Q: What does ML-r²SCAN with HSE06 band edges give for a Ba-on-K substitution (BaK) in K2CO3 [C2/c] (at the allowed chemical potentials that minimize its formation energy) (remark: further charges may be stable)?
A: The formation energy for E_F in the middle of the band gap is -0.13 eV.

Q: What does ML-r²SCAN with hybrid band edges give for a-Al0.5Ti0.5O1.5N0.17/monolayer MoTe2 (remark: a learned potential made the glass; this method failed a lab check)?
A: The conduction band discontinuity ΔE_c (positive if higher in Al0.5Ti0.5O1.5N0.17) is 0.35 eV.

Q: What does ML-r²SCAN with HSE06 band edges give for interstitial Li (Li_i) in SrHfN2 [R-3m] (remark: further charges may be stable)?
A: The (+/0) thermodynamic transition level above the valence band edge is 1.18 eV.

Task: estimate the ML-HSE06 result for glassy SiO2-TiO2-Y2O3 (molar ratio 62.1:32.6:5.3) (remark: a learned potential made the glass).
Answer: predicted E_g including tail states 4.62 eV